Learned estimates of DFT results

Compound; Symmetry; Theory; Result
Pb₂AsSe₄; P4̄m2, #115; ML-r2SCAN+rVV10; lowest plasma frequency 1.4 eV
Ba₄Sr₄Mn₃FeWO₁₈; C2/m, #12; ML-HSE06; refractive index 2.4